Approximate values from a learned model for real and hypothetical materials.

According to ML-r2SCAN+rVV10 with HSE06 band edges, a Sr monovacancy in Sr3ScInSb4 (space group Pnnm) (in the growth that favours it most) (remark: further charges may be stable) has a formation energy with the Fermi level at midgap of 1.41 eV.
At the ML-r2SCAN+rVV10 with HSE06 band edges level, C incorporated on the P sublattice in Cd2Ge2As3P (space group C2) (in the growth that favours it most) (remark: further charges may be stable) shows a formation energy with the Fermi level at midgap of 2.37 eV.
At the ML-r2SCAN with HSE06 band edges level, Ni incorporated on the Al sublattice in aluminum nitride (space group P42/mnm) (in the growth that favours it most) (remark: further charges may be stable) shows a formation energy with the Fermi level at midgap of 2.91 eV.
At the ML model of the study of a defect (r2SCAN, against HSE06's band edges) level, an interstitial Be atom in GeSi7O16 (space group P3121) (remark: further charges may be stable) shows a defect formation energy (DFE) with E_F at the center of the band gap, under defect-favoring growth conditions of 2.57 eV.
At the ML-r2SCAN+rVV10 with HSE06 band edges level, Si incorporated on the P sublattice in SrIn2P2 (space group P63/mmc) (in the growth that favours it most) (remark: further charges may be stable) shows a formation energy with the Fermi level at midgap of 0.33 eV.
At the ML-r2SCAN with HSE06 band edges level, a Ru monovacancy in RuAsP (space group Pmn21) (in the growth that favours it most) (remark: further charges may be stable) shows a formation energy with the Fermi level at midgap of 3.02 eV.
According to ML-r2SCAN+rVV10 with HSE06 band edges, Br incorporated on the Te sublattice in BaYAgTe2S (space group Cmcm) (in the growth that favours it most) (remark: further charges may be stable) has a formation energy with the Fermi level at midgap of 0.64 eV.
At the ML-r2SCAN with HSE06 band edges level, Rb on Ba's site in BaCu2Se2 (space group Pnma) (in the growth that favours it most) (remark: further charges may be stable) shows a formation energy with the Fermi level at midgap of -0.46 eV.
At the ML-r2SCAN+rVV10 with HSE06 band edges level, Sb incorporated on the Te sublattice in Te2SO7 (space group Pmn21) (in the growth that favours it most) (remark: further charges may be stable) shows a formation energy with the Fermi level at midgap of 0.18 eV.
At the ML-r2SCAN with HSE06 band edges level, Sb on the Ta site in SrSb2Ta2O9 (space group Cmc21) (in the growth that favours it most) (remark: further charges may be stable) shows a formation energy with the Fermi level at midgap of 0.57 eV.
At the ML-r2SCAN with HSE06 band edges level, a Rh monovacancy in NaRhS2 (space group P-3m1) (in the growth that favours it most) (remark: further charges may be stable) shows a formation energy with the Fermi level at midgap of 2.15 eV.
At the ML-r2SCAN with HSE06 band edges level, an interstitial B atom in aluminum tantalate (space group C2/m) (in the growth that favours it most) (remark: further charges may be stable) shows a formation energy with the Fermi level at midgap of 0.52 eV.